Output of a DFT surrogate for real and hypothetical materials (not first-principles results)

Q: What does ML-HSE06 hybrid DFT give for TlLu7Nd8O16(O2)8 in No. 8 (remark: 4f levels left out)?
A: The predicted VBM–CBM gap is 4.23 eV.

Q: What does ML-DFT (PBEsol) give for the (10-110) facet of YBi2Si2S2 in No. 166?
A: The work function is 4.31 eV.

Q: What does ML-r2SCAN meta-GGA give for YScZn4 in No. 65?
A: The plasma frequency ω_p is 4.36 eV.

Q: What does ML-r2SCAN+rVV10 give for Ge6Ga10Se84 glass (remark: a learned potential made the glass)?
A: The formation energy is -0.12 eV per atom.